Properties predicted by machine learning (not first-principles results):

La₂NiMoO₆ (space group P1̄, No. 2) by ML-r2SCAN+U shifted to the HSE06 gap => index of refraction at 589 nm 2.43
Ga₂S₅ (space group Cc, No. 9) by ML-r2SCAN+rVV10 shifted to the HSE06 gap => index of refraction at 589 nm 2.51
Sr₂MnHfO₆ (space group C2/m, No. 12) by ML-r2SCAN+U+rVV10 shifted to the HSE06 gap => index of refraction at 589 nm 2.24
C₆Cl₈N₂O₄ (space group P2₁/c, No. 14) by ML-r2SCAN+rVV10 shifted to the HSE06 gap => index of refraction at 589 nm 1.98
RhPtNpO₆ (space group P3̄1c, No. 163) by ML-r2SCAN shifted to the HSE06 gap => index of refraction at 589 nm 3.46
Cu(BH₄)₂ (space group P4₂nm, No. 102) by ML-r2SCAN shifted to the HSE06 gap => index of refraction at 589 nm 1.77
CdZn₇Te₈ (space group F4̄3m, No. 216) by ML-r2SCAN shifted to the HSE06 gap => index of refraction at 589 nm 3.04
Rb₃CsPu₂Te₆ (space group C2/m, No. 12) by ML-r2SCAN+rVV10 shifted to the HSE06 gap => index of refraction at 589 nm 2.07
Pb₂CoTaO₆ (space group Fm3̄m, No. 225) by ML-r2SCAN shifted to the HSE06 gap => index of refraction at 589 nm 2.66
Cs₂PtBr₂S₂ (space group Pmm2, No. 25) by ML-r2SCAN+rVV10 shifted to the HSE06 gap => index of refraction at 589 nm 2.33
RbBa₆Ta₂W₂N₂₅ (space group P1, No. 1) by ML-r2SCAN shifted to the HSE06 gap => index of refraction at 589 nm 2.31
AgSr₂I₅ (space group C2/c, No. 15) by ML-r2SCAN+rVV10 shifted to the HSE06 gap => index of refraction at 589 nm 2.12
CsO3 (space group P-1) by ML-r2SCAN+rVV10 shifted to the HSE06 gap => index of refraction at 589 nm 1.70
Ni₃Mo₇O₂₀ (space group Cmmm, No. 65) by ML-r2SCAN+U shifted to the HSE06 gap => index of refraction at 589 nm 2.70
YBSe₄ (space group C2/c, No. 15) by ML-r2SCAN+rVV10 shifted to the HSE06 gap => index of refraction at 589 nm 2.87
Sr₅Te₄O (space group Immm, No. 71) by ML-r2SCAN+rVV10 shifted to the HSE06 gap => index of refraction at 589 nm 2.45
KPaO₂Te (space group P4mm, No. 99) by ML-r2SCAN shifted to the HSE06 gap with spin–orbit coupling => index of refraction at 589 nm 2.64
Sr2YTaO6 (space group C2/m) by ML-r2SCAN shifted to the HSE06 gap => index of refraction at 589 nm 1.99
AgPaF₆ (space group R3̄, No. 148) by ML-r2SCAN shifted to the HSE06 gap => index of refraction at 589 nm 1.60
Cs2Mg2O3 (space group C2/m) by ML-r2SCAN+rVV10 shifted to the HSE06 gap => index of refraction at 589 nm 1.82
LiNa₂GdCl₆ (space group R3, No. 146) by ML-r2SCAN+rVV10 shifted to the HSE06 gap => index of refraction at 589 nm 1.65
CaBe(CO₃)₂ (space group P1, No. 1) by ML-r2SCAN shifted to the HSE06 gap => index of refraction at 589 nm 1.63
Ti₃SiO₆ (space group Pca2₁, No. 29) by ML-r2SCAN+U shifted to the HSE06 gap => index of refraction at 589 nm 2.65
InTl₂LuSe₄ (space group C2/c, No. 15) by ML-r2SCAN+rVV10 shifted to the HSE06 gap => index of refraction at 589 nm 3.48
C₁₃H₁₆AgBrN₂ (space group P1̄, No. 2) by ML-r2SCAN+rVV10 shifted to the HSE06 gap => index of refraction at 589 nm 1.82
Li2MoF6 (space group P42/mnm) by ML-r2SCAN+U shifted to the HSE06 gap => index of refraction at 589 nm 1.60
CoSbO₂Br (space group P2₁/m, No. 11) by ML-r2SCAN+rVV10 shifted to the HSE06 gap => index of refraction at 589 nm 2.26
SrTi4O8 (space group C2/m) by ML-r2SCAN+U shifted to the HSE06 gap => index of refraction at 589 nm 2.06
Ba₂OS (space group R3̄m, No. 166) by ML-r2SCAN+rVV10 shifted to the HSE06 gap => index of refraction at 589 nm 2.13
CaPbSiS₄ (space group P2₁/m, No. 11) by ML-r2SCAN+rVV10 shifted to the HSE06 gap => index of refraction at 589 nm 2.60
Li8HfW6O24 (space group P-1) by ML-r2SCAN shifted to the HSE06 gap => index of refraction at 589 nm 2.14
FrNi₂Se₃ (space group P3̄m1, No. 164) by ML-r2SCAN+rVV10 shifted to the HSE06 gap => index of refraction at 589 nm 3.55